A fitted model's guesses for materials that may not exist:

[ML-r2SCAN+rVV10] Im-3m Mo(110) on I-42d AgInS2(101): shortest distance across = 2.40 Å
[ML-r2SCAN+rVV10] Pnma scandium aluminate (100) on a Fm-3m potassium iodide (100) substrate: shortest distance across = 2.69 Å
[ML-r2SCAN+rVV10] F-43m aluminum antimonide (110) on a Fm-3m barium oxide (100) substrate, lattice match 2: shortest distance across = 1.72 Å
[ML-r2SCAN+rVV10] Pm-3m rubidium calcium fluoride (110) on an I4/mmm molybdenum disilicide (001) substrate: shortest distance across = 1.72 Å
[ML-r2SCAN+rVV10] I4/mmm Ba4As2O(110) on a F-43m gallium antimonide (100) substrate: shortest distance across = 2.33 Å
[ML-r2SCAN+rVV10] Pm-3m ruthenium aluminide (110) on a Pnma cesium lead bromide (010) substrate: shortest distance across = 2.49 Å
[ML-r2SCAN+rVV10] Pm-3m AuZn(100) on F-43m GaSb(100): shortest distance across = 2.55 Å
[ML-r2SCAN+rVV10] C2/c Cu6Sn5(001) on a F-43m gallium arsenide (100) substrate: shortest distance across = 2.33 Å
[ML-r2SCAN+rVV10] P213 CoSi(100) on Fd-3m ZrMo2(100): shortest distance across = 2.36 Å
[ML-r2SCAN+rVV10] P63/mcm Hf5Si3(0001) on a Pnma Cr3C(010) substrate: shortest distance across = 2.36 Å
[ML-r2SCAN+rVV10] R-3m Pt3Te4(0001) on a P-3m1 lanthanum oxide (0001) substrate: shortest distance across = 3.25 Å
[ML-r2SCAN+rVV10] Fm-3m HoS(100) on Fm-3m TaN(100), fit 2: shortest distance across = 2.35 Å
[ML-r2SCAN+rVV10] Fd-3m cobalt aluminate (110) on a P63/mmc molybdenum diselenide (0001) substrate, lattice match 2: shortest distance across = 2.89 Å
[ML-r2SCAN+rVV10] R-3m SnSb2Te4(0001) on a P42/nmc zirconia(100) substrate: shortest distance across = 3.12 Å
[ML-r2SCAN+rVV10] P42/mnm iridium oxide (110) on a Fm-3m calcium selenide (100) substrate: shortest distance across = 2.21 Å
[ML-r2SCAN+rVV10] P42/mnm tin dioxide (100) on a Fm-3m lanthanum phosphide (100) substrate: shortest distance across = 2.36 Å
[ML-r2SCAN+rVV10] P6/mmm vanadium diboride (10-12) on a P-3m1 magnesium bromide (0001) substrate: shortest distance across = 2.91 Å
[ML-r2SCAN+rVV10] P42/mnm iron(II) fluoride (001) on a P-43m copper tantalum telluride (110) substrate: shortest distance across = 2.01 Å
[ML-r2SCAN+rVV10] Fm-3m VN(100) on I-42m Cu2CdSiTe4(001): shortest distance across = 1.93 Å
[ML-r2SCAN+rVV10] I4/mmm Ca4P2O(001) on a Pa-3 magnesium ditelluride (110) substrate: shortest distance across = 2.57 Å
[ML-r2SCAN+rVV10] I-42m Cu2CdSiTe4(110) on an I4/mmm Sr3Ti2O7(001) substrate: shortest distance across = 1.79 Å
[ML-r2SCAN+rVV10] P63/mmc Pt2B(0001) on a Fm-3m potassium iodide (110) substrate, lattice match 3: shortest distance across = 2.86 Å
[ML-r2SCAN+rVV10] C2/c Bi2Se3O10(100) on a Pnma strontium carbonate (101) substrate: shortest distance across = 2.12 Å
[ML-r2SCAN+rVV10] F-43m aluminum phosphide (110) on a P63/mmc SrAgP(0001) substrate: shortest distance across = 2.90 Å